Surrogate-model predictions

calcium selenide (100) [Fm3̄m]/strontium oxide (100) [Fm3̄m] interface / ML-r2SCAN+rVV10 / work of separation: 0.5 J/m²
platinum(001)–ε-TaN-structured tantalum nitride (101̄1) interface / ML-r2SCAN+rVV10 (remark: this method has passed no lab check, and failed one on pairs that react) / work of separation: 4.1 J/m²
Pm-3m Ni3Si(110) on Imma Zn2SnO4(010) [spinel (110)] / ML-r2SCAN+rVV10 (remark: this method failed a lab check: work of separation) / work of separation: 3 J/m²
silica(001) [P4₁2₁2]/RuGe(100) [P2₁3] interface / ML-r2SCAN+rVV10 / work of separation: 1.8 J/m²